Fe<sub>3</sub>BPt<sub>4</sub> (I4/mmm) | ML-r2SCAN | −Re(ε)/Im(ε) at a wavelength of 633 nm 0.04
SrCaAu<sub>2</sub> (P-6m2) | ML-r2SCAN | −Re(ε)/Im(ε) at a wavelength of 633 nm 1.00